# Neural-network predictions for known or invented materials (not first-principles results)

KNb3O8 in P21/c, Nb and K on each other's sites, charge: 0 | ML-r2SCAN+U | E_f (close antisite pair) 4.20 eV
LaAuAs in P63mc, Au and As on each other's sites, charge: 0 | ML-DFT (r2SCAN) | E_f (close antisite pair) 1.38 eV
BaIn2Bi2 intermetallic in P63/mmc, No. 194, indium–barium anti-site defect pair, charge: 0 | ML-r2SCAN+rVV10 | E_f (close antisite pair) 1.80 eV
ZrTi2Fe9 intermetallic in R-3m, No. 166, titanium–zirconium anti-site defect pair, charge: 0 | ML-DFT (r2SCAN) | E_f (close antisite pair) 0.09 eV
CaZnPdF6 in P-31c, Ca and Zn on each other's sites, charge: 0 | ML-DFT (r2SCAN) | E_f (close antisite pair) 0.70 eV
NaSi2 in P-3m1, Na and Si on each other's sites, charge: 0 | ML-DFT (r2SCAN) | E_f (close antisite pair) 1.82 eV
IrBi3 intermetallic in Pnma, No. 62, bismuth–iridium anti-site defect pair, charge: 0 | ML-DFT (r2SCAN) | E_f (close antisite pair) 2.68 eV
mercury zinc telluride HgZn2Te3 in Fdd2, No. 43, mercury–zinc anti-site defect pair, charge: 0 | ML-DFT (r2SCAN) | E_f (close antisite pair) 0.03 eV
Mg3MnV2O6 in P2/m, Mg and Mn on each other's sites, charge: 0 | ML-r2SCAN+U | E_f (close antisite pair) -0.17 eV
calcium gallium tantalum oxide Ca2GaTaO6 in P21/m, No. 11, tantalum–oxygen anti-site defect pair, charge: 0 | ML-DFT (r2SCAN) | E_f (close antisite pair) 9.97 eV
FeO5S in C2/c, No. 15, sulfur–oxygen anti-site defect pair, charge: 0 | ML-r2SCAN+U | E_f (close antisite pair) 4.04 eV
CaCN2 in R-3m, C and N on each other's sites, charge: 0 | ML-DFT (r2SCAN) | E_f (close antisite pair) 3.04 eV
PdRhCuZn intermetallic in F-43m, No. 216, copper–palladium anti-site defect pair, charge: 0 | ML-DFT (r2SCAN) | E_f (close antisite pair) -0.11 eV
Cu2GaMg intermetallic in Fm-3m, No. 225, magnesium–copper anti-site defect pair, charge: 0 | ML-DFT (r2SCAN) | E_f (close antisite pair) 0.69 eV
CeInSnAs12Ru6 in Cc, No. 9, indium–tin anti-site defect pair, charge: 0 | ML-DFT (r2SCAN) | E_f (close antisite pair) 0.14 eV
Ba2Mg5Ga2Ni2O5 in P4/nmm, Ba and Ga on each other's sites, charge: 0 | ML-DFT (r2SCAN) | E_f (close antisite pair) 4.75 eV